Surrogate-model predictions

hexagonal Mg(10-10) on top of tetragonal TaAs(101) by surrogate r2SCAN+rVV10 → ideal work of separation (W_sep) 1.82 J m⁻²
A15 Nb3Te(100) on top of cubic SrHg(100) by surrogate r2SCAN+rVV10 → ideal work of separation (W_sep) 2.08 J m⁻²
orthorhombic Ti3B4(001) on top of cubic ZrRh3(100) by surrogate r2SCAN+rVV10 → ideal work of separation (W_sep) 5.1 J m⁻²
rhombohedral HgIn(01-12) on top of orthorhombic TiSi(110) by surrogate r2SCAN+rVV10 → ideal work of separation (W_sep) 1.57 J m⁻²
CuAu(101) deposited on rutile-structured SiO2(100) by surrogate r2SCAN+rVV10 (remark: this method failed a lab check: a work of adhesion's change between two substrates) → separation work 0.44 J m⁻²
trigonal Ni2In3(10-10) on top of L12 Ni3Si(110) by surrogate r2SCAN+rVV10 → ideal work of separation (W_sep) 3.34 J m⁻²
Rh(111) deposited on Bi2O3(−101) by surrogate r2SCAN+rVV10 (remark: this method failed a lab check: a work of adhesion's change between two substrates) → separation work 1.15 J m⁻²
cubic SrTl(111) on top of bcc Li(110) by surrogate r2SCAN+rVV10 → ideal work of separation (W_sep) 1.24 J m⁻²